According to ML-r2SCAN meta-GGA, tetragonal BaF24Pd6Sr2 (I-4) has a conduction-band effective mass of 12 mₑ. According to ML-r2SCAN meta-GGA, orthorhombic CaGeTe2 (Pmc21) has a conduction-band effective mass of 0.27 mₑ.